Estimates, from a fitted model

For each compound: ML-estimated fundamental gap [electron volts]; ML-estimated Debye temperature [K]; ML-estimated thermal conductivity [W/m·K]
Ba4Sn3As2S14 is 2.3 218 0.75
MgHgPbSe4 is 1.4 160 0.54
Rb0.8Na0.2ErS2 is 3.9 270 2.3
Tl0.97K0.03AgSe2 is 0.9 144 0.63
AlSn0.18Zn5.82S8 is 3.2 328 3.8
Cs2IrBr6 is 1.4 106 0.58
Na1.4Cs0.6Mg2Be3F12 is 10.8 446 2.2
Gd(FeS2)3 is 0.54 312 2.7
FeKO6Si2 is 3.0 497 4.4
Sn1.02Ge0.9118Si0.0282S2.93Se0.1 is 2.2 216 1.2
AgIn0.99Sn0.01O2 (R-3m) is 2.6 290 6.7
Mn0.23TePb0.77 is 0.48 158 1.0
trigonal Y2SeO2 (P-3m1, #164) is 3.7 418 8.0
Li2SnAs is 0.64 289 10
potassium thioarsenate (K3AsS4) is 3.1 198 1.2
CdSe0.08S0.92 is 2.3 214 6.1
LaMgAgP2 is 1.0 317 2.1
SnZr0.23Ti0.77Se3 is 0.69 200 0.77
RbInO2 is 3.6 358 4.2
Cd0.07In0.8Te0.2P0.93 is 1.2 252 3.1
SrSi2Fe0.02B1.98O8 is 6.0 636 3.9
ZnH24N8O2 is 5.5 368 2.2
CsFeI3 is 2.4 108 0.60
Cd3Si3I4O19 is 4.3 316 1.6